ML estimates for known or invented materials:

ML-HSE gives rhombohedral Au6Th3Ba3Sb8 (R3, No. 146) an estimated bandgap of 0.91 eV.